{"formula": "Ni2Ga2Sb", "sg": "P3m1", "xc": "ML-r2SCAN", "room-temperature resistivity [μΩ-cm]": 14}
{"formula": "Y₁₈Ti₁₀Mo₄N₉", "sg": "Pmn2₁", "xc": "ML-r2SCAN", "bulk modulus [GPa]": 99}